Machine-learning estimates, not calculations

Compound & System & Method & Result \\
\hline
anatase TiO2 & single Mg atom replacing Ti adjacent to the Sn-on-Ti substitution & estimated HSE06 & equilibrium binding energy at the host's own trapped hole's level 0.11 eV \\
Hf0.5Zr0.5O2 in hafnia's polar orthorhombic form, with Hf and Zr in alternate (001) planes & 1NN complex of La occupying one Zr site with the B-on-Zr substitution & estimated HSE06 & complex binding energy, B_Zr(-1) + La_Zr(-1) → B_Zr–La_Zr(-2) 0.53 eV \\
wurtzite GaN & Te at a site normally held by N directly beside the Be interstitial & surrogate HSE06 & complex binding energy with E_F at the valence band's top -1.05 eV \\
rhombohedral LaAlO3 & substitutional manganese on the lanthanum sublattice next to a Sr_La substitution & ML-predicted HSE06 & pair binding energy for a Fermi level at the valence band's top 0.25 eV \\
bixbyite Sc2O3 & nearest-neighbour pair of the B_Sc substitutional defect and a single Ge atom replacing Sc & ML-HSE06 & fixed-charge binding energy for B_Sc(+2) + Ge_Sc(+1) → B_Sc–Ge_Sc(+3) 0.28 eV \\
zinc-blende GaP & complex of Cl on the P site and a Zr atom occupying a Ga site & ML-estimated HSE06 & binding energy with the Fermi level at mid-gap 0 eV \\
zinc-blende ZnTe & Cd substituting for Zn next to an O interstitial & surrogate HSE06 & binding energy (positive if they attract) (Cd_Zn(0) + O_i(0) → Cd_Zn–O_i(0)) 0.06 eV \\
cubic GaAs & Ag occupying one Ga site as a nearest neighbour of Sr at a site normally held by Ga & ML-predicted HSE06 & binding energy associated with Ag_Ga(0) + Sr_Ga(+1) → Ag_Ga–Sr_Ga(+1) 0.44 eV \\